Estimates, from a fitted model

ML-estimated lattice constant a [ångströms]
AgCs2F6Y (space group Fm-3m): 8.86
Ho5Ir3 (space group P63/mcm): 8.61
BaNbS2 (space group P63/mmc): 4.190
Mn5Si0.28P0.72B2 (space group I4/mcm): 5.648
NiOsPt2 (space group P4/mmm): 3.271
Zr5Si6 (space group P3221): 6.007
SrGePd (space group P-62m): 6.98
CdAg0.4Au0.6 (space group Pm-3m): 4.356
Tb3Ni29Si4B10 (space group P4/nmm): 10.66
Mn0.38Zn0.62TiO3 (space group R-3): 5.427
ZnCa5Si9Pb9O33 (space group P-6): 10.11
Ruddlesden-Popper BaLa2Fe2O7: 4.199
Sr3Ni0.8Zr0.2N3H0.22 (space group P63/m): 8.92
Gd4MgPd (space group F-43m): 13.08
YMgSi (space group I41/amd): 5.910
NaTl2TiF7 (space group P4/mbm): 7.93
TbVS4 (space group Fm-3m): 8.91
Nb4Rh9Ge5 (space group R-3m): 5.942
Al2Bi2Cd2Cl8Se3 (space group P63/m): 10.19
Ba2La3As6 (space group I4/mmm): 6.42
Na4CeO5 (space group I4/m): 6.97
Ho3Sc2Fe3O12 (space group Ia-3d): 11.10
Nb2GaCo2.85Fe0.15 (space group P63/mmc): 5.030
Pb0.996S0.6762O0.2898I0.038 (space group Fm-3m): 6.83